Estimates for ideal, clean interfaces

Formula; Method; Remark; Interface separation energy [J/m2]
In₆S₇(101) deposited on TlErS₂(0001); ML-estimated r²SCAN+rVV10; -; 0.3
Rb₂Se(110) deposited on TiNiSn(110); ML-estimated r²SCAN+rVV10; -; 1.06
AuSn(0001) deposited on ZnO(0001)A; ML-estimated r²SCAN+rVV10; this method failed a lab check: work of separation; 1.8
Ag₂F(101̄0) deposited on Ni₂Si(001); ML-estimated r²SCAN+rVV10; -; 2.16